# Surrogate-model predictions for materials that may not exist

VFeSb(110) grown on MgO(100) was studied in ML-r2SCAN+rVV10 with HSE06 band edges, where its E_v(film) - E_v(substrate) equals 2.94 eV. a SrRuO3(010)/AlSb(110) stack was studied in ML-r2SCAN+rVV10 with HSE06 band edges (remark: this method failed a lab check), where its Schottky barrier height for electrons equals 1.13 eV. Within ML-r2SCAN meta-GGA, a neutral nitrogen-site vacancy in Sr2BeN2 (Cmce, #64) (N-rich) is found to have a defect formation energy of 2.97 eV. A bismuth-for-tellurium substitution in IrSbTe (P2_13, #198) (in the growth environment that most promotes this defect) was studied in ML-r2SCAN with HSE06 band edges (remark: further charges may be stable), where its midgap formation energy equals 0.57 eV. Within ML-r2SCAN meta-GGA, Sc56Zn7Ga (P-6m2) is found to have a predicted band-gap energy of 0.00 eV. Zn(0001) on BeO(11−20) (wurtzite structure) was studied in ML-r2SCAN+rVV10 with HSE06 band edges, where its Schottky barrier height for electrons equals 4.62 eV. CsAuThTe3 (Cmcm, #63) was studied in ML-r2SCAN+rVV10, where its predicted band-gap energy equals 1.36 eV. Pn-3m SiC2N4(111) on P21 Te2O5(100) was studied in ML-r2SCAN+rVV10 with HSE06 band edges, where its E_v(film) - E_v(substrate) equals 1.01 eV.